Machine-learning estimates, not calculations

ZrO2 (space group P42/nmc), Ge migration by the interstitial mechanism, tetragonal, charge 0 by ML-predicted DFT (r2SCAN) => migration barrier 1.29 eV
SiC (space group P6$_3$mc, No. 186), interstitial cobalt diffusion, 4H, 1- charge state by ML-DFT (r2SCAN) => migration barrier 1.86 eV